Neural-network predictions (not simulated directly):

Formula  Functional  Remark  Work of separation [J/m²]
GaSe (0001) (P6_3/mmc) with a tetragonal MnIr (110) overlayer  ML-r²SCAN+rVV10  this method failed a lab check  0.95
cubic CdSe (111)A with a trigonal HfS2 (0001) overlayer, lattice match 2  ML-r²SCAN+rVV10  this method failed a lab check  0.30